crystal & space group & functional & remark & result \\
\hline
RhCeSb(100) surface & #62 & ML-DFT-r2SCAN & - & r²SCAN adsorption energy of H -0.41 eV \\
Te8Mo3W2(001) surface & #10 & ML-DFT-r2SCAN & - & surface energy γ 0.06 J/m^2 \\
AlZnBa2F9 & #62 & ML-DFT-r2SCAN & - & CBM effective mass 0.58 m₀ \\
Pt5SeS4 & #84 & ML-r2SCANh & without LO-TO splitting & highest Γ-point phonon frequency 455 cm-1 \\